Estimates, from a fitted model

ML-estimated electrical resistivity [μΩ-cm]:
EuKN₄Ni₄, 95
Si₂Sm₂Sr (P4/mbm), 98
Zr4AlNC2, 54
RuSeSn₂, 105
Al₃PbYb, 48.7
GeHfPd, 286
Gd₂Ni₃PrSi₅Zn₂, 40.5
La₀.₃₂Lu₀.₆₈As, 117
La3TlS, 47.3
EuCuBi₀.₅Sb₀.₅, 138
BaAs2Os0.12Ru1.88, 68
Ge₂Ta₃ (P4/mbm), 117
LuRh2Ge, 43.8
Nd0.6Lu0.4P, 71
Ba₅Co₁₇Ge₈, 151
Lu₂Si₄.₅Sb₀.₅Ru₃, 147
Ag₃Al, 5.6
CCr₂Ga₂, 82
EuMnSb₂, 174
Mo₂₄PdSiV₄, 43.7
As₅Cd₆Co, 133
LaHfSb3, 75
C₂Mn₃Si, 125
Pd₂Mo₃N₀.₉₇Se₀.₀₃, 60